{"formula": "Sr0.5Pb0.5TiO3/NaTa0.5Sb0.5O3 on KTaO3(001)", "xc": "an ML model of a dielectric-dependent hybrid + spin-orbit coupling", "remark": "this method failed a lab check", "CBO (NaTa₀.₅Sb₀.₅O₃ − Sr₀.₅Pb₀.₅TiO₃) [eV]": 0.66}
{"formula": "BiScO₃/Sr₀.₅Pb₀.₅Hf₀.₅Ti₀.₅O₃ heterostructure, coherently strained to (001)-oriented K₀.₅Ag₀.₅NbO₃", "xc": "an ML model of a dielectric-dependent hybrid + spin-orbit coupling", "remark": "this method failed a lab check", "CBO (Sr₀.₅Pb₀.₅Hf₀.₅Ti₀.₅O₃ − BiScO₃) [eV]": -0.10}
{"formula": "BaHf0.5Ge0.5O3/Ba0.5Sr0.5HfO3 on PbSnO3(001)", "xc": "an ML model of a dielectric-dependent hybrid + spin-orbit coupling", "remark": "this method failed a lab check", "CBO (Ba₀.₅Sr₀.₅HfO₃ − BaHf₀.₅Ge₀.₅O₃) [eV]": -0.41}
{"formula": "PbTiO₃/CaHf₀.₇₅Ti₀.₂₅O₃ heterostructure, coherently strained to (001)-oriented SrTiO₃", "xc": "an ML model of a dielectric-dependent hybrid + spin-orbit coupling", "remark": "this method failed a lab check", "CBO (CaHf₀.₇₅Ti₀.₂₅O₃ − PbTiO₃) [eV]": 1.29}